| compound | space group | case | theory | remark | result |
|---|---|---|---|---|---|
| C14N24 | No. 12 | (001) surface plane | ML-r2SCAN+rVV10 | - | IP 6.9 eV |
| amorphous AgSbTeSe (atomic ratio Ag:Sb:Te:Se = 3:41:9:47) | - | - | ML-r2SCAN | a learned potential made the glass | ε(0) 32 |
| Sc2Co12P7 | No. 174 | - | ML-r2SCAN | - | plasma energy 1.4 eV |
| amorphous Si19.9Hf17.7O36.8N25.6 | - | - | ML-r2SCAN with HSE06's shift | a learned potential made the glass; this method failed a lab check | predicted optical band gap E_g from the Tauc plot 4.1 eV |